Surrogate-model predictions

Crystal & Space group & System & Theory & Result \\
\hline
polar orthorhombic hafnium dioxide & Pca2$_1$ & Be dopant on a Hf site adjacent to an Y dopant on a Hf site & surrogate hybrid DFT (HSE06) & pairing energy for Be$_\text{Hf}^{•}$ + Y$_\text{Hf}$′ ⇌ (Be$_\text{Hf}$-Y$_\text{Hf}$)$^{×}$ (isolated defects minus complex) 1.12 eV \\
HZO & Pc & Fe dopant on a Zr site adjacent to a P dopant on a Zr site, compositionally ordered alloy & surrogate hybrid DFT (HSE06) & pairing energy for E$_F$ = E$_v$ + E$_g$/2 (isolated defects minus complex) 0.37 eV \\
h-boron nitride & P6$_3$/mmc & N-on-B antisite adjacent to a Zn dopant on a B site & ML-estimated hybrid DFT (HSE06) & pairing energy for E$_F$ = E$_v$ + E$_g$/2 (isolated defects minus complex) 1.13 eV \\
cadmium telluride & - & Br dopant on a Te site adjacent to a Ti dopant on a Cd site & estimated hybrid DFT (HSE06) & pairing energy for neutral defects (isolated defects minus complex) 0.35 eV \\
InGaZnO4 & P2/m & Sr on Zn's site next to W on In's site, an ordered alloy & ML-predicted hybrid DFT (HSE06) & pairing energy for E$_F$ = E$_v$ + E$_g$/2 (isolated defects minus complex) 0.15 eV \\
2H-MoS2 & P63/mmc & Mn on Mo's site next to a vacancy of Mo & ML-predicted hybrid DFT (HSE06) & pairing energy for Mn$_\text{Mo}^{×}$ + v$_\text{Mo}$′′ ⇌ (Mn$_\text{Mo}$-v$_\text{Mo}$)′′ (isolated defects minus complex) 0.66 eV \\
β-silicon nitride & - & O dopant on a N site adjacent to an interstitial vanadium atom & ML-predicted hybrid DFT (HSE06) & pairing energy for O$_\text{N}^{•}$ + vanadium$_\text{i}^{×}$ ⇌ (O$_\text{N}$-vanadium$_\text{i}$)$^{•}$ (isolated defects minus complex) 0.84 eV \\
beta-gallia & - & Mo dopant on a Ga site adjacent to an interstitial vanadium atom & estimated hybrid DFT (HSE06) & pairing energy for neutral defects (isolated defects minus complex) 0.7 eV \\